Predictions of a model fitted to DFT

Calculations on the Ru2Si–AlN (000-1) interface with ML-r2SCAN with HSE06 band edges (remark: this method failed a lab check) yield a Schottky barrier height for electrons of 2.51 eV.
With ML-r2SCAN with HSE06 band edges, we obtain for the Cu2Sb–Si (111) interface, with O segregation (remark: this method failed a lab check) a Schottky barrier height for electrons of 0.53 eV.
Calculations on the PtSn–c-BN (110) interface with ML-r2SCAN with HSE06 band edges (remark: this method failed a lab check) yield a Schottky barrier height for electrons of 2.49 eV.
Calculations on the Mo3Ge–4H-SiC (0001) interface with ML-r2SCAN with HSE06 band edges (remark: this method failed a lab check) yield a Schottky barrier height for electrons of 1.12 eV.
Calculations on the TiCr2–InAs (110) interface with ML-r2SCAN with HSE06 band edges (remark: this method failed a lab check) yield a Schottky barrier height for electrons of -0.46 eV.
Calculations on the Au5Sn–Ga2AsP (001) interface with ML-r2SCAN with HSE06 band edges (remark: this method failed a lab check) yield a Schottky barrier height for electrons of 1.26 eV.
Calculations on the TiCr2–InAlAs2 (001) interface with ML-r2SCAN with HSE06 band edges (remark: this method failed a lab check) yield a Schottky barrier height for electrons of 0.56 eV.
Calculations on WC on O-terminated diamond(001) with ML-r2SCAN with HSE06 band edges (remark: this method failed a lab check) yield a Schottky barrier height for electrons of 3.14 eV.
Calculations on the Rh2Sn–Ge (100) interface with ML-r2SCAN with HSE06 band edges (remark: this method failed a lab check) yield a Schottky barrier height for electrons of 0.65 eV.
Calculations on the La3In–AlN (10-10) interface with ML-r2SCAN with HSE06 band edges (remark: this method failed a lab check) yield a Schottky barrier height for electrons of 2.49 eV.
With ML-r2SCAN with HSE06 band edges, we obtain for the ReB2–6H-SiC (0001) interface (remark: this method failed a lab check) a Schottky barrier height for electrons of 0.32 eV.
With ML-r2SCAN with HSE06 band edges, we obtain for the NiBi2–InGaP2 (001) interface (remark: this method failed a lab check) a Schottky barrier height for electrons of 0.93 eV.
Calculations on the CoAl–Ge (111) interface with ML-r2SCAN with HSE06 band edges (remark: this method failed a lab check) yield a Schottky barrier height for electrons of 0.57 eV.
Calculations on the Ca2N–ZnO (10-10) interface with ML-r2SCAN with HSE06 band edges (remark: this method failed a lab check) yield a Schottky barrier height for electrons of -0.12 eV.
Calculations on the Ag3In–AlN (0001) interface with ML-r2SCAN with HSE06 band edges (remark: this method failed a lab check) yield a Schottky barrier height for electrons of 2.10 eV.
With ML-r2SCAN with HSE06 band edges, we obtain for the Nb6C5–Si (111) interface, with La segregation (remark: this method failed a lab check) a Schottky barrier height for electrons of 0.25 eV.
Calculations on the Ta2C–Si (110) interface, with Ga segregation with ML-r2SCAN with HSE06 band edges (remark: this method failed a lab check) yield a Schottky barrier height for electrons of 0.39 eV.
Calculations on the LaSi–GaN (0001) interface with ML-r2SCAN with HSE06 band edges (remark: this method failed a lab check) yield a Schottky barrier height for electrons of 0.42 eV.
Calculations on TaC on AlN(0001) with ML-r2SCAN with HSE06 band edges (remark: this method failed a lab check) yield a Schottky barrier height for electrons of 1.99 eV.
With ML-r2SCAN with HSE06 band edges, we obtain for Os on AlGaN2(000-1) (remark: this method failed a lab check) a Schottky barrier height for electrons of 2.03 eV.
With ML-r2SCAN with HSE06 band edges, we obtain for the TiOs–Ge (100) interface (remark: this method failed a lab check) a Schottky barrier height for electrons of 0.45 eV.
Calculations on the ZrIr2–O-terminated diamond (100) interface with ML-r2SCAN with HSE06 band edges (remark: this method failed a lab check) yield a Schottky barrier height for electrons of 3.64 eV.
With ML-r2SCAN with HSE06 band edges, we obtain for the MgRh–GaN (000-1) interface (remark: this method failed a lab check) a Schottky barrier height for electrons of 1.47 eV.
Calculations on the ErH2–diamond (110) interface with ML-r2SCAN with HSE06 band edges (remark: this method failed a lab check; 4f levels left out) yield a Schottky barrier height for electrons of 4.28 eV.
With ML-r2SCAN with HSE06 band edges, we obtain for the HfSi–AlGaN2 (10-10) interface (remark: this method failed a lab check) a Schottky barrier height for electrons of 1.53 eV.
With ML-r2SCAN with HSE06 band edges, we obtain for the ZrAs–Si (111) interface (remark: this method failed a lab check) a Schottky barrier height for electrons of 0.25 eV.
Calculations on the HfMo2–Ge (111) interface with ML-r2SCAN with HSE06 band edges (remark: this method failed a lab check) yield a Schottky barrier height for electrons of 0.47 eV.
Calculations on the Y5Si3–c-BN (001) interface with ML-r2SCAN with HSE06 band edges (remark: this method failed a lab check) yield a Schottky barrier height for electrons of 3.28 eV.
With ML-r2SCAN with HSE06 band edges, we obtain for the YPt2–ZnO (10-10) interface (remark: this method failed a lab check) a Schottky barrier height for electrons of -0.21 eV.
Calculations on the MoIr3–ZnTe (001) interface with ML-r2SCAN with HSE06 band edges (remark: this method failed a lab check) yield a Schottky barrier height for electrons of 1.54 eV.
With ML-r2SCAN with HSE06 band edges, we obtain for the CaSi2–c-BN (110) interface (remark: this method failed a lab check) a Schottky barrier height for electrons of 2.02 eV.
Calculations on the V3Sn–AlP (110) interface with ML-r2SCAN with HSE06 band edges (remark: this method failed a lab check) yield a Schottky barrier height for electrons of 0.63 eV.